Estimates from a network trained on simulations for materials that may not exist (not first-principles results).

ML-r2SCAN predicts that AuCu on top of a-SiO2 (remark: a learned potential made the glass) has a work per unit area to separate the interface without relaxation of 0.20 J/m².
ML-r2SCAN predicts that crystalline Mo3NbN4 on top of a-Al2O3 (remark: a learned potential made the glass) has a work per unit area to separate the interface without relaxation of 1.53 J/m².
ML-r2SCAN gives largely disordered Sr on top of a-Al2O3, interfacial oxygen 2 nm⁻² (remark: a learned potential made the glass) a work per unit area to separate the interface without relaxation of 2.82 J/m².
ML-r2SCAN predicts that crystalline Tc3Mo on top of a-Al2O3, interfacial oxygen 4.5 nm⁻² (remark: a learned potential made the glass) has a work per unit area to separate the interface without relaxation of 1.87 J/m².
ML-r2SCAN gives Ga3Sc on amorphous Al2O3 (remark: a learned potential made the glass) a work per unit area to separate the interface without relaxation of 1.38 J/m².
ML-r2SCAN gives crystalline MoTa on amorphous ZrO2 (remark: a learned potential made the glass) a work per unit area to separate the interface without relaxation of 3.18 J/m².
ML-r2SCAN predicts that crystalline Nb3TiN4 on amorphous HfO2 (remark: a learned potential made the glass) has a work per unit area to separate the interface without relaxation of 1.95 J/m².
ML-r2SCAN predicts that LuW on top of a-Al2O3 (remark: a learned potential made the glass) has a work per unit area to separate the interface without relaxation of 3.43 J/m².
ML-r2SCAN gives crystalline VCuC2 on top of a-ZrO2 (remark: a learned potential made the glass) a work per unit area to separate the interface without relaxation of 1.59 J/m².
ML-r2SCAN gives crystalline Nb3HfC4 on top of a-Al2O3, interfacial oxygen 4.5 nm⁻² (remark: a learned potential made the glass) a work per unit area to separate the interface without relaxation of 2.49 J/m².
ML-r2SCAN gives crystalline Nb3AlN4 on amorphous HfSiO4 with 2 O/nm² between them (remark: a learned potential made the glass) a work per unit area to separate the interface without relaxation of 2.57 J/m².
ML-r2SCAN predicts that Pt3Sc on top of a-HfSiO4 (remark: a learned potential made the glass) has a work per unit area to separate the interface without relaxation of 1.54 J/m².